Formula  Symmetry  Functional  Predicted band gap [eV]
Li3LaO3  P-31m  ML-DFT-HSE06  5.37
SrMnF4  Cmc21  ML-DFT-HSE06  4.92
KYHfS4  Cmcm  ML-DFT-HSE06  2.21
LuNbO3  P63/mcm  ML-DFT-HSE06  2.04
Sr2CrSbO6  Fm-3m  ML-DFT-HSE06  3.30
Cu2InBSe4  I-42m  ML-DFT-HSE06  1.15
MgAs2Cl2O4F2  Pca21  ML-DFT-HSE06  5.00
RbNaMgCl4  Pnma  ML-DFT-HSE06  6.33